Output of a DFT surrogate for possibly hypothetical materials (not calculations):

When the Mo(110)/C54-structured TiSi2(001) interface is calculated with ML-r2SCAN+rVV10 (remark: this method failed a lab check), the interface separation energy is 4.62 J m⁻².
We ran ML-r2SCAN+rVV10 on the Nb(110)/β-gallia-structured Ga2O3(010) interface (remark: this method failed a lab check) and found that its interface separation energy is 3.28 J m⁻².
When Ir(111) on Si-ended W5Si3(110) (W5Si3 structure) is calculated with ML-r2SCAN+rVV10 (remark: this method failed a lab check), the interface separation energy is 4.34 J m⁻².
We ran ML-r2SCAN+rVV10 on the Au(001)/Nb2O5(111) interface (remark: this method failed a lab check) and found that its interface separation energy is 0.61 J m⁻².
When the Cr(110)/C-terminated WC(0001) interface is calculated with ML-r2SCAN+rVV10 (remark: this method failed a lab check), the interface separation energy is 6.59 J m⁻².
We ran ML-r2SCAN+rVV10 on the CuZn(110)/B-terminated W2B(001) interface (remark: this method failed a lab check) and found that its interface separation energy is 3.15 J m⁻².
We ran ML-r2SCAN+rVV10 on Au(001) on Ti2N(110) (anti-rutile structure) (remark: this method failed a lab check) and found that its interface separation energy is 3.49 J m⁻².
When the Ta(110)/MoSi-terminated Mo3Si(001) interface is calculated with ML-r2SCAN+rVV10 (remark: this method failed a lab check), the interface separation energy is 4.75 J m⁻².
We ran ML-r2SCAN+rVV10 on Al3Sc(111) on La-ended La2SiO5(010) (X1 oxyorthosilicate structure) (remark: this method failed a lab check) and found that its interface separation energy is 1.02 J m⁻².
We ran ML-r2SCAN+rVV10 on the Al(111)/Al-terminated V2AlC(0001) interface (remark: this method failed a lab check) and found that its interface separation energy is 2.24 J m⁻².
We ran ML-r2SCAN+rVV10 on the Ir(111)/WSi2(001) interface (remark: this method failed a lab check) and found that its interface separation energy is 4.97 J m⁻².
We ran ML-r2SCAN+rVV10 on the AgMg(110)/PdCoO2(01−12) interface (remark: this method failed a lab check) and found that its interface separation energy is 2.25 J m⁻².
We ran ML-r2SCAN+rVV10 on the Zn(0001)/YSi(111) interface (remark: this method failed a lab check) and found that its interface separation energy is 1.65 J m⁻².
When the Ag(001)/PtSi(011) interface is calculated with ML-r2SCAN+rVV10 (remark: this method failed a lab check), the interface separation energy is 2.11 J m⁻².
We ran ML-r2SCAN+rVV10 on the Sc(0001)/corundum-structured Al2O3(0001) interface (remark: this method failed a lab check) and found that its interface separation energy is 2.04 J m⁻².
We ran ML-r2SCAN+rVV10 on the Pt(111)/Ta-terminated tungsten carbide-structured TaN(10−11) interface (remark: this method failed a lab check) and found that its interface separation energy is 5.44 J m⁻².
We ran ML-r2SCAN+rVV10 on Be(0001) on LaGaO3(010) (orthorhombic perovskite structure) (remark: this method failed a lab check) and found that its interface separation energy is 2.32 J m⁻².
We ran ML-r2SCAN+rVV10 on the Y(0001)/Mo2N(101) interface (remark: this method failed a lab check) and found that its interface separation energy is 3.65 J m⁻².
When the W(110)/SnO2(110) interface is calculated with ML-r2SCAN+rVV10 (remark: this method failed a lab check), the interface separation energy is 2.58 J m⁻².
When the CoAl(110)/SrHfO3(001) interface is calculated with ML-r2SCAN+rVV10 (remark: this method failed a lab check), the interface separation energy is 1.53 J m⁻².
We ran ML-r2SCAN+rVV10 on Ti(0001) on SiO2(111) (α-cristobalite structure) (remark: this method failed a lab check) and found that its interface separation energy is 2.22 J m⁻².
We ran ML-r2SCAN+rVV10 on CuAu(101) on CdF2(110) (fluorite structure) (remark: this method failed a lab check) and found that its interface separation energy is 0.95 J m⁻².
When Y(0001) on WO2(100) (tugarinovite structure) is calculated with ML-r2SCAN+rVV10 (remark: this method failed a lab check), the interface separation energy is 3.13 J m⁻².